Formula & Symmetry & Theory & Remark & Logarithmic volume derivative of the magnetic moment \\
\hline
tetragonal As$_{2}$FeMnRa & #119 & ML-r²SCAN & - & 0.44 \\
rhombohedral Cl$_{2}$O$_{15}$Ru$_{4}$Sr$_{7}$ & #166 & ML-r²SCAN & - & 0.18 \\
orthorhombic CMnSc$_{2}$Y & #59 & ML-r²SCAN & - & 0.70 \\
hexagonal DyMn$_{6}$Ge$_{6}$ & No. 191 & ML-r²SCAN & 4f moments left out & 1.07 \\
orthorhombic HfTaV & #74 & ML-r²SCAN & - & 6.15 \\
Mg2NbMoO6 & R3 & ML-r2SCAN+U & - & 0.13 \\
orthorhombic CdO$_{16}$SrV$_{8}$ & #36 & ML-r2SCAN+U & - & 0.21 \\
Ba4La8GaSb6Ir11 & P-4m2 & ML-r²SCAN & - & 2.45 \\